Sr3Co12HgPt16 (R-3m) / ML-r²SCAN / shear modulus μ: 65 GPa
Na2Zn2Sr3AlO12 (I4/mmm) / ML-r²SCAN / shear modulus μ: 44.9 GPa